Machine-learning estimates for real and hypothetical materials (not calculations).

At the ML-PBEsol level, Ni₃Ir (space group Pmm2, #25) shows a resistivity at 300 K of 12.9 μΩ cm.

According to ML-r2SCAN, MgAuSb (space group P6₃mc, #186) has a resistivity at 300 K of 61 μΩ cm.

According to ML-r2SCAN, Ca₂Pd₆Be (space group Fm-3m, #225) has a resistivity at 300 K of 7.0 μΩ cm.

At the ML-PBEsol level, K₇LiSe (space group P-6m2, #187) shows a resistivity at 300 K of 8.1 μΩ cm.